Within ML-DFT (r2SCAN), amorphous Co64B13Ti12Si11 (remark: a learned potential made the glass; the modulus is about 15% above a fully relaxed glass's) is found to have a Young's modulus of elasticity of 177 GPa.

monolayer ZrS3 on Tl(10-10) was studied in ML-r2SCAN+rVV10, where its unrelaxed work of adhesion equals 0.43 J/m².